Rough figures, taken from calculations and perturbed at random.

In this work, the pair binding energy (neutral defects, energy released on pairing) for the phosphorus–carbon complex (P_C–C_i) in cubic diamond (carbon) (remark: P_C–C_i(0) is lower with its parts further apart) at the approximate DFT-HSE06 level is about 3.73 eV.
[approximate DFT-HSE06] The substitutional impurity energy in the bulk of the silicon, referenced to the principal interfacial site for a substitutional Se impurity (Ge or Si site) at the Si0.5Ge0.5-on-Si(110) interface (1.19×10¹⁴/cm²) (remark: the alloy is an ordered stand-in) is 0.0 eV.
For reference, the approximate DFT-r2SCAN ε(-/2-) − E_v for the germanium–magnesium complex (GeSi–MgSi) in α-quartz silica (P3_221) is about 2.3 eV.
The short answer is that the approximate DFT-HSE06 metastable ε(+/0) − E_v for the chlorine–oxygen complex (Cl_O–O_i) in m-zirconia (remark: Cl_O–O_i(0) has rearranged away from the named sites) is about 2.6 eV.
For the pair binding energy (neutral defects, energy released on pairing) of the aluminum–scandium complex (AlGa–ScGa) in gallium nitride, approximate DFT-HSE06 yields about 0.4 eV.
Question: For vacancy-mediated vanadium diffusion on the iridium sublattice in iridium, what is the highest transition state energy for dopant hopping in approximate DFT-r2SCAN? Answer: 2.2 eV.
In this work, the ε(0/-) − E_v for the titanium–zinc complex (TiAl–ZnAl) in α-alumina at the approximate PBE0 level is 5.28 eV.
The table lists the approximate DFT-r2SCAN segregation energy at the most favorable site for Fe dissolved in Ta at 650 K as about -1.1 eV.
Applied to diamond(100) contacted by ReSi (remark: this method failed its lab check), approximate r2SCAN with HSE06 band edges gives the electron injection barrier as about 4.95 eV.
The approximate r2SCAN+rVV10 result for the work of separation W_sep of Fd-3m La2Zr2O7(110) on P2/c InNbO4(110) is about 1.21 J m-2.
The approximate PBE0 value of the pair binding energy (N_O (q = -1) + Y_Hf (q = -1) -> (N_O-Y_Hf) (q = -2), energy released on pairing) for the nitrogen–yttrium complex (NO–YHf) in ordered Hf0.5Zr0.5O2 (Pc, ordered alloy) is -0.26 eV.
Q: What is the approximate DFT-r2SCAN three-dimensional diffusion barrier (upper limit) for aluminum interstitial migration in orthorhombic disilicon dinitride oxide (Cmc2_1, triply positive)? A: about 3.84 eV.
Based on approximate r2SCAN+rVV10 with HSE06 band edges, the valence band offset (PtSeTe relative to BiI3) for a bilayer with BiI3 on top of PtSeTe (remark: this method failed a lab check: barrier for holes) is estimated at 1.34 eV.
Result for the arsenic–chlorine complex (AsTe–ClTe) in cadmium telluride, approximate DFT-HSE06 level, pair binding energy (neutral defects, energy released on pairing): about 1.68 eV.
The approximate r2SCAN with HSE06 band edges result for the hole injection barrier of AlGaSb2(110) contacted by CoSi2 (remark: this method failed a lab check: a barrier's change between two contacts on one III–V crystal; this method failed a lab check: a barrier's change between two nitrides or other such compounds on Si or Ge) is 0.07 eV.
Method: approximate DFT-r2SCAN; property: pair binding energy (Ca_Al (q = -1) + Ge_Al (q = -1) -> (Ca_Al-Ge_Al) (q = -2), energy released on pairing); structure: the calcium–germanium complex (CaAl–GeAl) in alpha-alumina (R-3c); value: about -0.1 eV.
What does approximate DFT-HSE06 give for the ε(0/-) − E_v of the copper–silicon complex (CuGa–SiGa) in gallium arsenide? 1.01 eV.
